These calculated values have been blurred a little, so none is exact

monoclinic hafnium(IV) oxide (space group P2_1/c), Si-Si pair (Si_Hf–Si_Hf) / approximate DFT-HSE06 (remark: some electrons of Si_Hf–Si_Hf(-4) may be the host's own; Si_Hf–Si_Hf(-4) may not be converged) / (−4/−2) thermodynamic transition level above the valence band edge: 5 eV
2H-aluminium nitride, Ca-Zr pair (Ca_Al–Zr_Al) / approximate DFT-HSE06 (remark: at or just beyond a band edge in HSE06) / (−2/−1) thermodynamic transition level above the valence band edge: 5.78 eV